README: all listed values are machine-learned estimates of what the stated method would give and should not be cited as calculations or measurements. Some random noise has been added.

For one Au atom in an interstitial position at the interface of Si(001) with an overlayer of Ni4B3 (remark: an idealized interface), the segregation energy at the ML-r2SCAN level of theory is -2.6 eV.
We report the ML-r2SCAN dopant segregation energy (best interface site relative to the semiconductor interior, negative if the interface is preferred) for the La (fcc)/Si(001) interface with the N_Si substitutional defect (remark: an idealized interface) as -3.9 eV.
The entry for an extra Ru atom between lattice sites at the interface of Si(001) with an overlayer of K (bcc) (remark: an idealized interface) records the ML-r2SCAN dopant segregation energy (best interface site relative to the semiconductor interior, negative if the interface is preferred) as -0.7 eV.
Evaluating the segregation energy (minimum dopant energy over interface sites minus its energy within the semiconductor) for RhTe2 (relaxed from COD 1538719) on Ge(110) with a single Al atom replacing Ge at the interface (remark: an idealized interface) with ML-r2SCAN gives about -0.2 eV.
When O at an interstitial site at the junction of Ta and Si(110) (remark: an idealized interface) is treated with ML-r2SCAN, the best-site segregation energy (interface minus semiconductor interior) is about -0.02 eV.
Density functional theory with ML-r2SCAN puts the segregation energy (best interface site versus semiconductor bulk, negative values favour pile-up) for interstitial Mn located at the Si(001)/HfGe boundary (remark: an idealized interface) at -3.3 eV.
[ML-r2SCAN] The solute segregation energy (energy with the dopant at its preferred interface site less that with it in the semiconductor) for Mg occupying one Si site at the Mg/Si(110) interface (remark: an idealized interface) is -2.1 eV.
ML-r2SCAN puts the segregation energy (energy change on moving the dopant from inside the semiconductor to its most stable interface site) for the Pt interstitial in the interfacial region of RuO2/Si(110) (remark: an idealized interface) at -0.6 eV.
For an extra Nb atom between lattice sites at an interface site in the Nb3Ge/SiGe(110) stack (remark: an idealized interface), ML-r2SCAN gives the interface segregation energy (lowest-energy interface site minus semiconductor bulk site) as about -2.3 eV.
Estimated segregation energy (minimum dopant energy over interface sites minus its energy within the semiconductor) for interstitial H at the Si(111) face beneath a layer of PtIn2 (remark: an idealized interface) (ML-r2SCAN): -0.7 eV.
Next is B substituting for Si at the interface of Si(110) with an overlayer of Rh2Si (Co2Si type) (remark: an idealized interface), where ML-r2SCAN puts the best-site segregation energy at -0.5 eV.
Within ML-r2SCAN, the segregation energy per dopant atom for Mo at an interstitial site at the Si(110) face beneath a layer of Ti2Cu3 (remark: an idealized interface) comes to -2.5 eV.
